Estimated by a model fitted to DFT

The complex formed by As substituting for N and the N vacancy (As_{N}–V_{N}) in wurtzite aluminum nitride was studied in ML-predicted HSE (remark: shallow levels aren't counted), where its charge-state transition level (+/2+) referenced to the VBM equals 1.09 eV.
The complex formed by a vanadium interstitial defect and the Zn self-interstitial in wurtzite zinc oxide was studied in ML-HSE (remark: shallow levels aren't counted), where its charge-state transition level (+/2+) referenced to the VBM equals 2.19 eV.
Within ML-predicted HSE, the complex formed by substitutional As and a Li interstitial defect (As_{C}–Li_{i}) in diamond (carbon) (remark: shallow levels aren't counted) is found to have a charge-state transition level (0/+) referenced to the VBM of 2.81 eV.
The complex formed by B substituting for C and Mg substituting for C (B_{C}–Mg_{C}) in 4H-silicon carbide was studied in estimated HSE (remark: shallow levels aren't counted), where its charge-state transition level (+/2+) referenced to the VBM equals 0.43 eV.
Within ML-estimated HSE, the complex formed by Se substituting for O and Si substituting for Hf (Se_{O}–Si_{Hf}) in baddeleyite-type hafnium oxide (remark: shallow levels aren't counted) is found to have a charge-state transition level (2−/0) referenced to the VBM of 5.18 eV.
Within ML-HSE, the complex formed by Al substituting for Si and Ca substituting for Si (Al_{Si}–Ca_{Si}) in α-quartz silica (space group P3221, No. 154) (remark: shallow levels aren't counted) is found to have a charge-state transition level (−/0) referenced to the VBM of 2.26 eV.
The complex formed by Re substituting for Ga and a Be interstitial defect (Re_{Ga}–Be_{i}) in wurtzite gallium nitride was studied in ML-estimated HSE (remark: shallow levels aren't counted), where its charge-state transition level (4+/5+) referenced to the VBM equals 0.06 eV.
Within ML-HSE, the complex formed by Ga on the As site and Sb substituting for Ga (Ga_{As}–Sb_{Ga}) in cubic gallium arsenide (remark: shallow levels aren't counted) is found to have a charge-state transition level (0/+) referenced to the VBM of 0.12 eV.
The complex formed by P substituting for O and Y substituting for Al (P_{O}–Y_{Al}) in α-alumina was studied in ML-estimated HSE (remark: shallow levels aren't counted), where its charge-state transition level (+/2+) referenced to the VBM equals 2.18 eV.
The complex formed by P substituting for Zr and a H interstitial defect (P_{Zr}–H_{i}) in m-zirconia was studied in ML-HSE (remark: shallow levels aren't counted), where its charge-state transition level (0/2+) referenced to the VBM equals 3.25 eV.
Within ML-predicted HSE, Sc on W's site next to Se on S's site in 2H-WS2 (space group P63/mmc) (remark: shallow levels aren't counted) is found to have a charge-state transition level (2−/−) referenced to the VBM of 0.67 eV.